ML-DFT-r2SCAN predicts that Mg2TiO4 (C2) (remark: without LO-TO splitting) has a highest phonon wavenumber at q = 0 (without LO–TO splitting) of 713 cm⁻¹.